Machine-learning estimates, not calculations

Fm-3m Ca(111) on a Pm-3m NdB6(111) substrate by ML-predicted r²SCAN+rVV10 → ideal work of separation 1.5 J/m2
I4_1/amd Sn(101) on a Pm-3m K3OI(110) substrate by ML-predicted r²SCAN+rVV10 (remark: this method failed a lab check: work of separation) → ideal work of separation 0.3 J/m2
I-4 Ti3Ge(110) on a Fd-3m MgSc2S4(100) substrate by ML-predicted r²SCAN+rVV10 (remark: this method failed a lab check: work of separation) → ideal work of separation 1.4 J/m2
Im-3m Ta(110) on a C2/c SrGa4O7(001) substrate by ML-predicted r²SCAN+rVV10 (remark: this method failed a lab check: work of separation) → ideal work of separation 2.9 J/m2
InTaO4(010) with a V(110) overlayer by ML-predicted r²SCAN+rVV10 (remark: this method failed a lab check: a work of adhesion's change between two substrates) → ideal work of separation 3.2 J/m2
P-3m1 SrZn2P2(0001) on P63/mmc MoS2(0001) by ML-predicted r²SCAN+rVV10 → ideal work of separation 0.4 J/m2
Fm-3m Pd(111) on a Fd-3m LaRh2(111) substrate by ML-predicted r²SCAN+rVV10 → ideal work of separation 3.5 J/m2
Fm-3m Cu(100) on a P6_3/mmc Re(0001) substrate by ML-predicted r²SCAN+rVV10 → ideal work of separation 4 J/m2